ML estimates for real and hypothetical materials (not first-principles results)

ML-TASK gives trigonal cesium yttrium copper phosphide CsYCu₂P₂ (P3̄m1) a predicted band-gap energy of 0.00 eV. ML-r2SCAN gives rhombohedral strontium rhodium silicide Sr₂Rh₂Si (R3̄m) a predicted band-gap energy of 0.00 eV. ML-r2SCAN+rVV10 predicts that Tl4GeSiS6 (P1) has a predicted band-gap energy of 1.99 eV. ML-r2SCAN+rVV10 predicts that trigonal H6 K2 O6 Pt1 (P3̄) has a predicted band-gap energy of 3.05 eV. ML-r2SCAN gives orthorhombic Ca₂Ni₃Ga₄ intermetallic (Fmmm) a predicted band-gap energy of 0.00 eV. ML-r2SCAN gives tetragonal As6 Fe2 Ga1 Hg4 Ni2 Si1 (P4mm) a predicted band-gap energy of 0.00 eV. ML-r2SCAN gives ScMo2Ga (Fm-3m) a predicted band-gap energy of 0.00 eV. ML-r2SCAN+U gives monoclinic magnesium nickel platinum oxide MgNiPt₂O₆ (Pm) a predicted band-gap energy of 1.31 eV. ML-r2SCAN+U gives BiTi(PO4)3 (P-1) a predicted band-gap energy of 1.91 eV. ML-r2SCAN predicts that hexagonal SrCu₂Ag₃ intermetallic (P6/mmm) has a predicted band-gap energy of 0.00 eV. ML-r2SCAN predicts that tetragonal Br1 Nd1 O4 Tl2 (P4/mmm) (remark: 4f levels left out) has a predicted band-gap energy of 0.85 eV. ML-r2SCAN+rVV10 gives monoclinic Ge2 Se1 Te1 (C2/m) a predicted band-gap energy of 0.03 eV. ML-r2SCAN predicts that monoclinic yttrium rhodium germanide Y₂RhGe (P2₁/m) has a predicted band-gap energy of 0.00 eV. ML-r2SCAN predicts that orthorhombic Y₂Ag₄Zn₃ intermetallic (Fmmm) has a predicted band-gap energy of 0.00 eV. ML-r2SCAN predicts that SrCa2Zn2As2Se2 (R-3m) has a predicted band-gap energy of 1.20 eV. ML-r2SCAN predicts that tetragonal Ru₃IrPd₁₂ intermetallic (P4/mmm) has a predicted band-gap energy of 0.00 eV.